Q: What does ML-r2SCAN with hybrid band edges give for a-LuO1.71Ba0.19/monolayer MoSe2 (remark: a learned potential made the glass; this method failed a lab check)?
A: The band offset CBM(Lu1O1.71Ba0.19) − CBM(MoSe2) is 2.99 eV.

Task: estimate the ML-r2SCAN with hybrid band edges result for a-Y0.8Hf0.2O1.6/GaN (remark: a learned potential made the glass; this method failed a lab check).
Answer: band offset CBM(Y0.8Hf0.2O1.6) − CBM(GaN) 1.49 eV

Task: estimate the ML-r2SCAN with hybrid band edges result for a-Nb0.7Si0.3O1.43N0.61/monolayer MoS2 (remark: a learned potential made the glass; this method failed a lab check).
Answer: band offset CBM(Nb0.7Si0.3O1.43N0.61) − CBM(MoS2) 0.40 eV

Task: estimate the ML-r2SCAN with hybrid band edges result for a-SmNbO4/GaN (remark: a learned potential made the glass; this method failed a lab check; 4f levels left out).
Answer: band offset CBM(SmNbO4) − CBM(GaN) 1.18 eV

Q: What does ML-r2SCAN with hybrid band edges give for a-Ga0.9Ba0.1O1.45/GaSb (remark: a learned potential made the glass; this method failed a lab check)?
A: The band offset CBM(Ga0.9Ba0.1O1.45) − CBM(GaSb) is 0.31 eV.

Task: estimate the ML-r2SCAN with hybrid band edges result for amorphous Hf0.9B0.1O1.42N0.35 on monolayer MoSe2 (remark: a learned potential made the glass; this method failed a lab check).
Answer: band offset CBM(Hf0.9B0.1O1.42N0.35) − CBM(MoSe2) 1.70 eV

Q: What does ML-r2SCAN with hybrid band edges give for a-Si0.8Er0.2O1.9/monolayer WSe2 (remark: a learned potential made the glass; this method failed a lab check; 4f levels left out)?
A: The band offset CBM(Si0.8Er0.2O1.9) − CBM(WSe2) is 2.00 eV.

Task: estimate the ML-r2SCAN with hybrid band edges result for a-SiO0.44N1.04/SiGe (remark: a learned potential made the glass; this method failed a lab check).
Answer: band offset CBM(Si1O0.44N1.04) − CBM(SiGe) 2.51 eV

Task: estimate the ML-r2SCAN with hybrid band edges result for a-Si0.7Ge0.3O2/monolayer MoS2 (remark: a learned potential made the glass; this method failed a lab check).
Answer: band offset CBM(Si0.7Ge0.3O2) − CBM(MoS2) 2.32 eV

Task: estimate the ML-r2SCAN with hybrid band edges result for a-Nd2O3/SiGe3 (remark: a learned potential made the glass; this method failed a lab check; 4f levels left out).
Answer: band offset CBM(Nd2O3) − CBM(SiGe3) 2.16 eV

Q: What does ML-r2SCAN with hybrid band edges give for amorphous Sn0.8Hf0.2Te1.22N0.52 on GaN (remark: a learned potential made the glass; this method failed a lab check)?
A: The band offset CBM(Sn0.8Hf0.2Te1.22N0.52) − CBM(GaN) is 0.48 eV.

Task: estimate the ML-r2SCAN with hybrid band edges result for a-SiO1.09S0.27/4H-SiC (remark: a learned potential made the glass; this method failed a lab check).
Answer: band offset CBM(Si1O1.09S0.27) − CBM(4H-SiC) 2.69 eV

Task: estimate the ML-r2SCAN with hybrid band edges result for a-Si0.7Ga0.3O1.85/monolayer MoTe2 (remark: a learned potential made the glass; this method failed a lab check).
Answer: band offset CBM(Si0.7Ga0.3O1.85) − CBM(MoTe2) 1.21 eV

Q: What does ML-r2SCAN with hybrid band edges give for a-Si0.9Hf0.1O2/monolayer MoS2 (remark: a learned potential made the glass; this method failed a lab check)?
A: The band offset CBM(Si0.9Hf0.1O2) − CBM(MoS2) is 3.13 eV.

Task: estimate the ML-r2SCAN with hybrid band edges result for a-Ti0.9Hf0.1O2/Ge (remark: a learned potential made the glass; this method failed a lab check).
Answer: band offset CBM(Ti0.9Hf0.1O2) − CBM(Ge) 1.16 eV

Task: estimate the ML-r2SCAN with hybrid band edges result for amorphous P0.5Si0.5O1.64N0.41 on GaN (remark: a learned potential made the glass; this method failed a lab check).
Answer: band offset CBM(P0.5Si0.5O1.64N0.41) − CBM(GaN) 4.09 eV